Surrogate-model predictions

zinc-blende GaAs, copper on the gallium site paired with tantalum on the gallium site | estimated HSE06 | complex binding energy, Cu_Ga(-2) + Ta_Ga(+1) → Cu_Ga–Ta_Ga(-1): 0.66 eV